Surrogate-model predictions

[ML-predicted DFT (r2SCAN)] monoclinic HfO₂, migration of the Fe interstitial, charge state +1: migration barrier = 2.86 eV